Estimates for ideal, clean interfaces

estimated r2SCAN+rVV10 run on Sb2Te(0001) [P-3m1]/RbHoO2(10-14) [R-3m] interface (remark: this method failed a lab check: work of separation) finished: separation work = 0.34 J m⁻²